Machine-learning estimates, not calculations

Crystal	Method	Remark	Work of separation [J/m²]
Tb(101̄0) on a Cr₃C₂(100) substrate	estimated r2SCAN+rVV10	-	3.9
Ti₂InN(0001) on a ZnO(112̄0) substrate	estimated r2SCAN+rVV10	this method failed a lab check: work of separation	3.7
Nb₄AlC₃(0001) on a ZnPdF₆(011̄2) substrate	estimated r2SCAN+rVV10	this method failed a lab check: work of separation	6
Co₂FeAl(110) on a SrS(100) substrate	estimated r2SCAN+rVV10	this method failed a lab check: work of separation	0.8
P6/mmm LaZn5(10-10) on Pna21 CdP2(100)	estimated r2SCAN+rVV10	this method failed a lab check: work of separation	1.6
Sn(110) on a Ta₂GaC(0001) substrate	estimated r2SCAN+rVV10	-	3.2
Mg(0001) deposited on SiO₂(0001) (quartz type)	estimated r2SCAN+rVV10	this method failed a lab check: a work of adhesion's change between two substrates	0.2
LaRh(010) on a ScAlO₃(100) substrate	estimated r2SCAN+rVV10	this method failed a lab check: work of separation	1.4
NiTe₂(0001) on a RhSi(111) substrate	estimated r2SCAN+rVV10	-	2.1
Mo₂GaC(0001) on a tetragonal ZrO₂(001) substrate	estimated r2SCAN+rVV10	this method failed a lab check: work of separation	2.4
PdHg(101) on a SrSi₆N₈(100) substrate	estimated r2SCAN+rVV10	this method failed a lab check: work of separation	1.5
Al(001) deposited on orthorhombic perovskite-structured SrSnO₃(001)	estimated r2SCAN+rVV10	this method failed a lab check: a work of adhesion's change between two substrates	2.5